# Neural-network predictions for known or invented materials (not calculations)

Calculations on the (010) surface of Mg2GeSiN4 (Pc) with ML-DFT (r2SCAN) yield an ionization potential of 5.0 eV.
With ML-DFT (r2SCAN), we obtain for the (112) face of monoclinic Ca<sub>2</sub>GdNbO<sub>6</sub> (No. 14) an ionization potential of 6.0 eV.